According to ML-r²SCAN, PbZrO4 in P-1 (at a temperature of 300 K) has a lattice thermal conductivity κ_pure of isotopically pure material of 5.0 W/(m K). At the ML-r²SCAN level, Li3CuPd3Se8 in P1 shows an enthalpy of formation of -0.60 eV atom⁻¹. At the ML-r²SCAN level, Sr2Ga6Al in P-3m1 shows a predicted band gap of 0.00 eV. At the ML-r²SCAN+U level, AgNiGaF6 in P-31c (at 300 K) shows a lattice thermal conductivity κ_pure of isotopically pure material of 1.98 W/(m K). According to ML-r²SCAN+U, BaFeSn(AsO4)3 in R-3 has a B0 of 62 GPa. According to ML-r²SCAN+rVV10, Ge-Sb-Zr-S glass (31 at.% Sb, 9 at.% Zr and 5 at.% S, balance Ge) (remark: a learned potential made the glass) has an elastic modulus of 56 GPa. At the ML-r²SCAN+rVV10 with HSE06 band edges level, R32 Ni3Se2(01-12) on F-43m ZnS(100) (remark: this method failed a lab check) shows an electron barrier height of 1.91 eV. At the ML-r²SCAN level, amorphous As60La40 oxide (remark: a learned potential made the glass) shows a formation energy per atom (ΔEf) of -2.60 eV atom⁻¹. According to ML-r²SCAN, AlPaO4 in Cmmm (temperature: 300) has an average LTC at 300 K excluding isotope scattering, from r2SCAN Boltzmann transport calculations of 11.4 W/(m K). At the ML-r²SCAN+U+rVV10 level, the Hf2ZrO6(10-12) surface in P-31m shows an ionization potential of 7.12 eV. At the ML-r²SCAN level, K3InThO5 in P-31m shows an enthalpy of formation of -2.35 eV atom⁻¹. According to ML-r²SCAN+rVV10 with HSE06 band edges, Fm-3m Pt(111) on R-3c InF3(01-12) (remark: this method failed a lab check) has an electron barrier height of 1.83 eV. According to ML-r²SCAN+rVV10, aluminum bismuth hafnium oxide glass (Al0.55Bi0.25Hf0.2O1.6) (remark: a learned potential made the glass) has a formation energy per atom (E_form) of -2.88 eV atom⁻¹. At the ML-r²SCAN+rVV10 level, In2GaTe2O in Fmm2 shows a predicted band gap of 0.00 eV. According to ML-r²SCAN+rVV10, Cu4Sn3Mo4O18 in Imm2 has an enthalpy of formation of -1.67 eV atom⁻¹. At the ML-r²SCAN+rVV10 level, monolayer GeS on In(001) shows a Wad (unrelaxed) of 0.46 J/m².